Surrogate-model predictions for materials that may not exist (not calculations).

Within ML-r²SCAN+rVV10, a (0001)-oriented surface of trigonal Zn₂Ga₂SeS₄ in P3̄m1 (from the bulk band edges) is found to have an E_vac − E_VBM of 4.6 eV.
orthorhombic Y₃CoNi₂ in Pnma was studied in ML-r²SCAN, where its ωp equals 1.7 eV.